formula, method, remark, result
LaScO3–LaGaxSc1−xO3 (x = 0.25) heterointerface on a (001) Sr0.5Ca0.5Hf0.25Sn0.75O3 substrate, an ML model of a dielectric-dependent hybrid with spin–orbit coupling, this method failed a lab check, conduction band offset (LaGa0.25Sc0.75O3 relative to LaScO3) 0.2 eV
CaSnxTi1−xO3 (x = 0.5)–AgTaxNb1−xO3 (x = 0.5) heterointerface on a (001) SrTiO3 substrate, an ML model of a dielectric-dependent hybrid with spin–orbit coupling, this method failed a lab check, conduction band offset (AgTa0.5Nb0.5O3 relative to CaSn0.5Ti0.5O3) -1.5 eV
KNbO3/SrZrO3 on BaTiO3(001), an ML model of a dielectric-dependent hybrid with spin–orbit coupling, this method failed a lab check, conduction band offset (SrZrO3 relative to KNbO3) 2.5 eV
BaHfxGe1−xO3 (x = 0.75)–BaxSr1−xZrO3 (x = 0.5) heterointerface on a (001) YLuO3 substrate, an ML model of a dielectric-dependent hybrid with spin–orbit coupling, this method failed a lab check, conduction band offset (Ba0.5Sr0.5ZrO3 relative to BaHf0.75Ge0.25O3) -0.5 eV
BaSnxGe1−xO3 (x = 0.5)–BaxCa1−xTiO3 (x = 0.5) heterointerface on a (001) LaScO3 substrate, an ML model of a dielectric-dependent hybrid with spin–orbit coupling, this method failed a lab check, conduction band offset (Ba0.5Ca0.5TiO3 relative to BaSn0.5Ge0.5O3) 1.6 eV
Ba0.5Ca0.5HfO3/Ba0.5Sr0.5Zr0.25Ti0.75O3 on SrTiO3(001), an ML model of a dielectric-dependent hybrid with spin–orbit coupling, this method failed a lab check, conduction band offset (Ba0.5Sr0.5Zr0.25Ti0.75O3 relative to Ba0.5Ca0.5HfO3) -2.0 eV
β-Al1.25In0.25Ga0.5O3–β-AlxIn1−xGaO3 (x = 0.75) heterointerface on a (−201) β-Al1.25In0.5Ga0.25O3 substrate, an ML model of a dielectric-dependent hybrid with spin–orbit coupling, this method failed a lab check, conduction band offset (β-Al0.75In0.25GaO3 relative to β-Al1.25In0.25Ga0.5O3) -0.2 eV
SrZrO3–NaSbO3 heterointerface on a (001) K0.5Na0.5TaO3 substrate, an ML model of a dielectric-dependent hybrid with spin–orbit coupling, this method failed a lab check, conduction band offset (NaSbO3 relative to SrZrO3) -3.2 eV
KNb0.75Sb0.25O3/SrZrO3 on KSbO3(001), an ML model of a dielectric-dependent hybrid with spin–orbit coupling, this method failed a lab check, conduction band offset (SrZrO3 relative to KNb0.75Sb0.25O3) 2.5 eV
β-Al1.25In0.5Ga0.25O3/β-In0.25Ga1.75O3 on β-Al0.5Ga1.5O3(010), an ML model of a dielectric-dependent hybrid with spin–orbit coupling, this method failed a lab check, conduction band offset (β-In0.25Ga1.75O3 relative to β-Al1.25In0.5Ga0.25O3) -0.6 eV
PbSnO3–LaxBi1−xScO3 (x = 0.5) heterointerface on a (001) LaAlO3 substrate, an ML model of a dielectric-dependent hybrid with spin–orbit coupling, this method failed a lab check, conduction band offset (La0.5Bi0.5ScO3 relative to PbSnO3) 0.8 eV
YScxIn1−xO3 (x = 0.25)–NaSbO3 heterointerface on a (001) PbSnO3 substrate, an ML model of a dielectric-dependent hybrid with spin–orbit coupling, this method failed a lab check, conduction band offset (NaSbO3 relative to YSc0.25In0.75O3) -3.2 eV